Neural-network predictions for real and hypothetical materials (not calculations)

When amorphous Cr40Y36Ba14Zn10 oxide is calculated with ML-r²SCAN (remark: a learned potential made the glass), the low-frequency dielectric constant is 15.2.